Surrogate-model predictions

Cu(100) (Fm-3m)/LuRh2(100) (Fd-3m) junction; ML-estimated r2SCAN+rVV10; work of separation: 3.8 J/m²